# Estimates from a network trained on simulations for real and hypothetical materials (not calculations)

* CaTiRh$_2$Ge (I$\bar{4}$m2): ML-r²SCAN cohesive energy with spin-orbit coupling 4.97 eV/atom
* Y$_2$MgSn (P4/mmm): ML-r²SCAN cohesive energy with spin-orbit coupling 3.72 eV/atom
* Y$_2$Ti$_5$Al$_3$Co$_5$Pt$_5$ (R$\bar{3}$m): ML-r²SCAN cohesive energy with spin-orbit coupling 5.37 eV/atom
* Ca$_2$LiPt$_3$P$_4$ (P$\bar{4}$m2): ML-r²SCAN cohesive energy with spin-orbit coupling 4.51 eV/atom
* Mn$_3$V$_3$In$_2$Se$_{21}$ (P6$_3$mc): ML-r²SCAN cohesive energy with spin-orbit coupling 3.29 eV/atom
* Ba$_8$La$_5$Cu$_2$Sn$_2$ (P4/mmm): ML-r²SCAN cohesive energy with spin-orbit coupling 3.12 eV/atom
* Ca$_6$Sc$_3$Ga$_8$Pt$_9$ (Pm): ML-r²SCAN cohesive energy with spin-orbit coupling 4.56 eV/atom
* Hf$_2$Fe$_3$Pt$_3$ (Pm$\bar{3}$m): ML-r²SCAN cohesive energy with spin-orbit coupling 5.80 eV/atom